Rough figures, taken from calculations and perturbed at random.

Applied to interstitial N diffusion in hexagonal SiC (P63mc, hexagonal, 4H, neutral, unpaired electrons: 1), approximate HSE06 hybrid DFT gives the E_mig within the (0 0 1) plane as 3.00 eV.
Next is interstitial Ta diffusion in cubic SiGe (F-43m, cubic, ordered zinc-blende, neutral, unpaired electrons: 1) (remark: If the spin changes on the way, to 3 unpaired electrons, the barrier in r2SCAN could be as low as 2.05 eV; If the spin changes on the way, to 3 unpaired electrons, the barrier in HSE06 could be as low as 2.01 eV), where approximate r2SCAN meta-GGA puts the migration energy (Em) for three-dimensional transport at about 2.1 eV.
For interstitial Cr diffusion in cubic ZnSe (F-43m, cubic, zinc-blende, +2 charge state, unpaired electrons: 4), the approximate HSE06 hybrid DFT migration energy (Em) for three-dimensional transport is about 1.04 eV.
We report the approximate r2SCAN meta-GGA E_mig within the (0 0 1) plane for interstitial In diffusion in hexagonal AlN (P63mc, hexagonal, wurtzite, +1 charge state) (remark: r2SCAN's barrier changed by +0.47 eV from the smaller supercell to the larger, so it may not be converged in the cell's size) as 0.42 eV.
Going by approximate HSE06 hybrid DFT, the migration energy (Em) for three-dimensional transport for interstitial Ga diffusion in cubic ZnSe (F-43m, cubic, zinc-blende, +1 charge state) should be 0.9 eV.
Applied to vanadium migration by the vacancy mechanism in Au (Fm-3m, fcc, on Au's site, paired with a vacancy of Au), approximate r2SCAN meta-GGA gives the migration energy (Em) for three-dimensional transport as about 0.9 eV.
Within approximate r2SCAN meta-GGA, the migration energy (Em) for three-dimensional transport for Mn migration by the interstitial mechanism in Si (Fd-3m, diamond-cubic, charge 0, unpaired electrons: 3) (remark: The lowest form's or the saddle's largest moves, in the smaller cell and then in HSE06, add up to over 0.8 Å, so HSE06's value is less sure) comes to 0.2 eV.
With exchange and correlation described by approximate r2SCAN meta-GGA, the migration energy (Em) for three-dimensional transport for interstitial Hf diffusion in rhombohedral LaAlO3 (R-3c, rhombohedral, rhombohedral, +2 charge state, unpaired electrons: 2) (remark: In HSE06 the form with 0 unpaired electrons is 0.05 eV lower, and its own barrier is 2.66 eV) is about 2.32 eV.
The approximate r2SCAN meta-GGA E_mig within the (0 0 1) plane for interstitial S diffusion in tetragonal InGaAs2 (P-4m2, tetragonal, ordered zinc-blende, neutral) is 0.84 eV.
Here the energy barrier for migration along [0 0 1] for vacancy-assisted diffusion of substitutional O on N sites in hexagonal Si3N4 (P63/m, hexagonal, β-phase, +2 charge state) (remark: At the highest saddle the closed shell isn't the lowest electronic state) is given by approximate HSE06 hybrid DFT as about 5.5 eV.
Next is vacancy-assisted diffusion of substitutional Li on Be sites in hexagonal BeO (P63mc, hexagonal, wurtzite, -3 charge state) (remark: The guest and the vacancy have formal charges of one sign, so they may repel, and be kept together only by the definition), where approximate r2SCAN meta-GGA puts the E_mig within the (0 0 1) plane at 1.9 eV.
